Values estimated by a neural network for materials that may not exist (not first-principles results)

rhombohedral ScTaNi₂O₆ (R3, no. 146) was studied in ML-r2SCAN+U, where its formation enthalpy equals -2.61 eV/atom.